Properties predicted by machine learning

ML-HSE06 + spin-orbit coupling predicts that In0.3125Al0.6875As0.5625P0.4375/In0.0625Al0.3125Ga0.625As on GaAs(001) (remark: this method failed a lab check) has a conduction band discontinuity ΔEc (positive if higher in In0.0625Al0.3125Ga0.625As) of 0.05 eV.

ML-r2SCAN predicts that TaNb3V8 in P3m1 has an estimated E_gap of 0.00 eV.

ML-r²SCAN+rVV10 gives P21 Te2O5(100) on R-3m RbYS2(11-20) (remark: this method failed a lab check) a work per unit area to separate the interface into two free surfaces of 1.21 J m-2.

ML-r²SCAN+rVV10 with HSE06 band edges gives Imm2 Cu2SnTe3(010) on R-3m RbTmS2(10-11) (remark: this method failed a lab check; 4f levels left out) an n-type SBH of 1.41 eV.

ML-r²SCAN+U gives In2CdV3(AsO4)6 in P2_1/c a me* of 13.3 m₀.

ML-r2SCAN predicts that La3Nb2N5Se2 in I4/mmm has an optical dielectric constant calculated with r2SCAN of 11.8.

ML-r2SCAN gives BaF2 in Fm-3m (remark: without LO-TO splitting) a highest optical phonon frequency at Γ of 254 cm-1.

ML-HSE06 gives CaPb2Cl6 in P4_2/mnm an estimated E_gap of 4.61 eV.

ML-r²SCAN+U and HSE06 predicts that Na2NiF5 in C2/c has an electronic contribution to the dielectric constant of 2.10.

ML-r2SCAN gives Ca2NdTi2O7 in I4/mmm a bulk modulus K of 167 GPa.

ML-r²SCAN+rVV10 gives Al(001) on top of α-MoB-type WB(110) (remark: this method failed a lab check) a reversible work per unit area to separate the interface into two free surfaces of 2.84 J m-2.

ML-r²SCAN+rVV10 predicts that silicon zirconium boron oxynitride glass (Zr/(Si+Zr+B) = 0.3, B/(Si+Zr+B) = 0.1, N/(N+O) = 0.16) (remark: a learned potential made the glass) has a density (d) of 3.27 g/cm3.